Machine-learning estimates, not calculations

According to surrogate r2SCAN, mobile interstitial Cl with charge +1 in rock-salt MgO has a migration barrier of 1.39 eV.